Y3Mg2In4 (space group Cmcm) / ML-r2SCAN / solar energy absorption of an opaque layer 43.7 %
ZrCrAsP (space group P63mc) / ML-r2SCAN / solar energy absorption of an opaque layer 49.5 %
rhombohedral AgO2Te (space group R-3m, no. 166) / ML-r2SCAN / solar energy absorption of an opaque layer 59.5 %
tetragonal La2Pt9Bi (space group P4/mmm, no. 123) / ML-r2SCAN / solar energy absorption of an opaque layer 43.3 %
Ba5Ga2Si2 (space group Ima2) / ML-r2SCAN / solar energy absorption of an opaque layer 57.0 %
rhombohedral Ga5Cu12Si15Pd4 (space group R-3, no. 148) / ML-r2SCAN / solar energy absorption of an opaque layer 38.0 %
tetragonal Zr4AgZn (space group P4/mmm, no. 123) / ML-r2SCAN / solar energy absorption of an opaque layer 41.0 %
tetragonal LaFe2Al2 (space group I4/mmm, no. 139) / ML-r2SCAN / solar energy absorption of an opaque layer 41.7 %